These calculated values have been blurred a little, so none is exact

We ran approximate HSE06 on the La_Zr-H_i pair in monoclinic ZrO2 (space group P21/c) (remark: the host may rearrange around La_Zr–H_i(+2)) and found that its transition level for +2/+1 relative to the VBM is 1.02 eV.
When one As atom in place of a host Ga atom adjacent to C at a site normally held by As in zinc-blende GaAs is calculated with approximate HSE06, the neutral complex dissociation energy is 1.06 eV.
When tin at a gallium site next to interstitial hydrogen in crystalline InGaZnO4, with Ga and Zn ordered in rows is calculated with approximate HSE06, the complex binding energy for total charge +2 is -0.33 eV.
When the -1 state of the Au interstitial in YF3 (orthorhombic) is calculated with approximate r2SCAN, the long-range migration barrier (in all three dimensions) is 0.38 eV.
We ran approximate HSE06 on Si in interstitial configuration, q = +2 in GeO2 (rutile) (remark: At the lowest form or the saddle a carrier is only weakly bound, and spreads over much of the supercell) and found that its migration energy (along [0 0 1]) is 2.12 eV.
When Sn on the Hf sublattice adjacent to an extra O atom between lattice sites in monoclinic HfO2 is calculated with approximate HSE06 (remark: the host may rearrange around Sn_Hf–O_i(-4)), the transition level above valence band (-2/-4) is 4.6 eV.
When P at a site normally held by N and one Mn atom in place of a host Ga atom on neighbouring sites in wurtzite GaN is calculated with approximate HSE06, the binding energy evaluated at mid-gap is 0.85 eV.
We ran approximate HSE06 on a complex of a vacancy on the Zn sublattice and an extra H atom between lattice sites at nearest-neighbour separation in sphalerite ZnTe (remark: v_Zn–H_i(-3) is lower with its parts further apart) and found that its charge transition level (-1/-3) below the conduction band minimum is -0.38 eV.
We ran approximate r2SCAN on Sn in interstitial configuration [0] in bulk 2H-MoS2 (unpaired electrons: 2) (remark: r2SCAN's barrier changed by -0.24 eV from the smaller supercell to the larger, so it may not be converged in the cell's size; In r2SCAN, at the lowest form, 2.0 electrons are in levels that lie above the host's conduction edge or under 0.15 eV below it, so they may be the host's, and the defect may not hold this charge there; In r2SCAN, at the highest saddle, 1.0 electrons are in levels that lie above the host's conduction edge or under 0.15 eV below it, so they may be the host's, and the defect may not hold this charge there; If the spin changes on the way, to 0 unpaired electrons, the barrier in r2SCAN could be as low as 0.82 eV) and found that its energy barrier for diffusion (excluding formation) (within the (0 0 1) plane) is 0.88 eV.
We ran approximate HSE06 on a single O vacancy as a nearest neighbour of the Zr_In substitutional defect in bixbyite In2O3 (space group Ia-3) and found that its +3/+2 level below the conduction band minimum is 0.01 eV.
When Ge on Al's site next to a vacancy of Al in α-Al2O3 (space group R-3c) is calculated with approximate HSE06 (remark: Ge_Al–v_Al can rearrange into a lower defect), the ε(0/-1) above the valence band maximum is 1.72 eV.
When O occupying one P site and substitutional S on the P site on neighbouring sites in zinc-blende GaP is calculated with approximate HSE06 (remark: the host may rearrange around O_P–S_P(0)), the binding energy when E_F lies at mid-gap is 0.58 eV.
When the first-neighbour pair formed by Na at an interstitial site and substitutional Au on the Si site in diamond cubic Si (space group Fd-3m) is calculated with approximate HSE06, the (+1/0) level measured from the valence band maximum is 0.7 eV.
We ran approximate HSE06 on N replacing a B atom in hexagonal BN and found that its transition level above valence band (+1/0) is 2.02 eV.
When the nearest-neighbour configuration of a single Ga atom replacing Si and the C-on-Si substitution in 4H-SiC is calculated with approximate HSE06, the (0/-1) level measured from the valence band maximum is 0.58 eV.
When substitutional Zr on the Y site and interstitial O side by side in C-type Y2O3 is calculated with approximate HSE06, the energy lowering upon pairing, Zr_Y(+1) + O_i(+1) → Zr_Y–O_i(+2) is -0.45 eV.